Estimates, from a fitted model

Each compound, then its ML-estimated atomic volume Ω [Å³ per atom]
AsCl<sub>2</sub>F<sub>3</sub> (P2<sub>1</sub>/c): 21.2
Li<sub>2</sub>O<sub>2</sub>Sn: 13.38
DyLiSe<sub>2</sub>: 23.3
As<sub>3</sub>CaH<sub>4</sub>KO<sub>14</sub>Sc<sub>2</sub>: 12.34
InLa<sub>2</sub>Zn<sub>5</sub>: 21.8
Ag<sub>4</sub>Br<sub>3</sub>H<sub>9</sub>O<sub>4</sub>S<sub>3</sub>: 15.06
Sr2Zn2Se2OF2 (I4/mmm): 17.95
H₇C₆IBrO: 13.14